Machine-learning estimates, not calculations

According to ML-estimated r2SCAN+rVV10, P6/mmm NbAu2(11-20) on Cmce Bi2TeO6(010) (remark: this method failed a lab check: work of separation) has a work of separation of 2.4 J/m².
At the ML-estimated r2SCAN+rVV10 level, P-3m1 silver subfluoride (10-10) on I4/mmm molybdenum disilicide (001) shows a work of separation of 2.3 J/m².
At the ML-estimated r2SCAN+rVV10 level, Pm-3m YMg(100) on Pm-3n Mo3Ge(100) shows a work of separation of 3 J/m².
According to ML-estimated r2SCAN+rVV10, P-3m1 Ta2C(01-11) on I4/mmm TiGa3(101) has a work of separation of 3.2 J/m².
At the ML-estimated r2SCAN+rVV10 level, R-3c aluminum fluoride (11-20) on Pbam red lead (100) shows a work of separation of 0.9 J/m².
According to ML-estimated r2SCAN+rVV10, Ga(010) on B-ended AlB2(0001) (aluminium diboride structure) (remark: this method has passed no lab check, and failed one on pairs that react) has a work of separation of 2 J/m².
At the ML-estimated r2SCAN+rVV10 level, Pm-3m VTc(100) on Fm-3m dysprosium dihydride (110) shows a work of separation of 2.7 J/m².
At the ML-estimated r2SCAN+rVV10 level, C2/m alumina(100) on P-4m2 AlInP2(001) [zincblende (100)] shows a work of separation of 0.5 J/m².
At the ML-estimated r2SCAN+rVV10 level, Fddd titanium disilicide (001) on Fm-3m protactinium nitride (100) shows a work of separation of 2.4 J/m².
At the ML-estimated r2SCAN+rVV10 level, Cmcm CaAg(001) on P63/mmc Hf(10-10) shows a work of separation of 2.1 J/m².
At the ML-estimated r2SCAN+rVV10 level, Pm-3m TmIn3(110) on Pnma SrTa2O6(100) (remark: this method failed a lab check: work of separation) shows a work of separation of 1.2 J/m².
According to ML-estimated r2SCAN+rVV10, P6422 tantalum disilicide (10-10) on Pm-3m LaPd3(110) has a work of separation of 3.7 J/m².
At the ML-estimated r2SCAN+rVV10 level, P63/mmc titanium aluminum carbide 312 (0001) on C2/m niobium diarsenide (10-1) shows a work of separation of 3.4 J/m².
At the ML-estimated r2SCAN+rVV10 level, P63/mmc titanium aluminum carbide 312 (0001) on Pnnm iron diphosphide (010) (remark: this method failed a lab check: work of separation) shows a work of separation of 4.2 J/m².
At the ML-estimated r2SCAN+rVV10 level, molybdenum(110)/titanium dioxide (001) (anatase type) (remark: this method failed a lab check: a work of adhesion's change between two substrates) shows a work of separation of 2.2 J/m².
At the ML-estimated r2SCAN+rVV10 level, Fm-3m titanium nitride (100) on R-3m NaInSe2(01-12) (remark: this method failed a lab check: work of separation) shows a work of separation of 0.5 J/m².
At the ML-estimated r2SCAN+rVV10 level, Pnnm nickel diantimonide (101) on Im-3m tungsten(100) shows a work of separation of 3.2 J/m².
At the ML-estimated r2SCAN+rVV10 level, P4/mbm Hf3Si2(111) on P42/mnm tin dioxide (100) (remark: this method failed a lab check: work of separation) shows a work of separation of 5 J/m².
According to ML-estimated r2SCAN+rVV10, P-3m1 Sb2Te(0001) on Fm-3m actinium dihydride (111) has a work of separation of 1.3 J/m².
At the ML-estimated r2SCAN+rVV10 level, P4/mmm manganese aluminum (001) on P63/mcm Zr5Al3C(0001) shows a work of separation of 3.5 J/m².
According to ML-estimated r2SCAN+rVV10, Fm-3m indium monotelluride (110) on Pnnm tetraindium tritelluride (010) (remark: this method failed a lab check: work of separation) has a work of separation of 0.4 J/m².
At the ML-estimated r2SCAN+rVV10 level, Pnma TcP3(100) on Imma zinc orthostannate (101) [spinel (111)] shows a work of separation of 1 J/m².
According to ML-estimated r2SCAN+rVV10, P4/mmm Sr2Nb5O9(001) on C2/m gallium oxide (100) (remark: this method failed a lab check: work of separation) has a work of separation of 1.6 J/m².
At the ML-estimated r2SCAN+rVV10 level, Fm-3m hafnium carbide (100) on P-421m barium trisulfide (100) (remark: this method failed a lab check: work of separation) shows a work of separation of 1.2 J/m².
At the ML-estimated r2SCAN+rVV10 level, P-3m1 zirconium ditelluride (0001) on P63/mmc PtSb(10-11) shows a work of separation of 0.9 J/m².
According to ML-estimated r2SCAN+rVV10, P-31c Ti3O(0001) on F-43m InSb(111)B (remark: this method failed a lab check: work of separation) has a work of separation of 3 J/m².
According to ML-estimated r2SCAN+rVV10, F-43m ZnTe(110) on Fm-3m KI(110) has a work of separation of 0.2 J/m².
According to ML-estimated r2SCAN+rVV10, Cmce cobalt digermanide (111) on P4/mmm iron platinum (001) has a work of separation of 4.1 J/m².
At the ML-estimated r2SCAN+rVV10 level, Pm-3m LaPb3(111) on I41md niobium arsenide (101) shows a work of separation of 1.9 J/m².
At the ML-estimated r2SCAN+rVV10 level, Im-3m lithium(100) on Pca21 zirconia(110) (remark: this method failed a lab check: work of separation) shows a work of separation of 1.6 J/m².
At the ML-estimated r2SCAN+rVV10 level, R-3c nickel carbide (01-12) on Fm-3m Co2FeAl(110) shows a work of separation of 3.9 J/m².
According to ML-estimated r2SCAN+rVV10, R-3c gallium oxide (01-12) on F-43m beryllium telluride (110) has a work of separation of 0.7 J/m².